# Neural-network predictions for real and hypothetical materials

amorphous Ge10As4Nb39Se47
functional: ML-r2SCAN+rVV10
remark: a learned potential made the glass
Young's modulus (Y): 60 GPa

46B2O3–54GeO2 glass (mol%)
functional: ML-r2SCAN+rVV10
remark: a learned potential made the glass
Young's modulus (Y): 31.8 GPa

Si0.77Y0.14Sn0.09O1.068N0.575 glass
functional: ML-r2SCAN+rVV10
remark: a learned potential made the glass
Young's modulus (Y): 122 GPa

non-crystalline Al48P28Cr24
functional: ML-DFT-r2SCAN
remark: a learned potential made the glass; the modulus is about 15% above a fully relaxed glass's
Young's modulus (Y): 111 GPa

64.8HfO2–23.5SiO2–11.7Al2O3 glass (mol%)
functional: ML-r2SCAN+rVV10
remark: a learned potential made the glass
Young's modulus (Y): 129 GPa

Sr0.39Si0.37Ca0.24O0.803N0.378 glass
functional: ML-r2SCAN+rVV10
remark: a learned potential made the glass
Young's modulus (Y): 78 GPa

55Sc2O3–45Nb2O5 glass (mol%)
functional: ML-r2SCAN+rVV10
remark: a learned potential made the glass
Young's modulus (Y): 109 GPa

49.3Nb2O5–50.7TeO2 glass (mol%)
functional: ML-r2SCAN+rVV10
remark: a learned potential made the glass
Young's modulus (Y): 61 GPa

amorphous Fe49Nb33Si18
functional: ML-DFT-r2SCAN
remark: a learned potential made the glass; the modulus is about 15% above a fully relaxed glass's
Young's modulus (Y): 154 GPa

amorphous Mg26Se74
functional: ML-r2SCAN+rVV10
remark: a learned potential made the glass
Young's modulus (Y): 25.2 GPa

67.8SiO2–14.9Ga2O3–17.2ZnO glass (mol%)
functional: ML-r2SCAN+rVV10
remark: a learned potential made the glass
Young's modulus (Y): 68 GPa

amorphous Ta71Ba18Si7Zr4 oxide
functional: ML-r2SCAN+rVV10
remark: a learned potential made the glass
Young's modulus (Y): 77 GPa

non-crystalline Mo90Hf10
functional: ML-DFT-r2SCAN
remark: a learned potential made the glass; the modulus is about 15% above a fully relaxed glass's
Young's modulus (Y): 153 GPa

non-crystalline Al63B21Nb10W6
functional: ML-DFT-r2SCAN
remark: a learned potential made the glass; the modulus is about 15% above a fully relaxed glass's
Young's modulus (Y): 143 GPa

Si43Ge20Te37 glass
functional: ML-r2SCAN+rVV10
remark: a learned potential made the glass
Young's modulus (Y): 43.1 GPa

amorphous Ti77Y23 oxide
functional: ML-r2SCAN+rVV10
remark: a learned potential made the glass
Young's modulus (Y): 123 GPa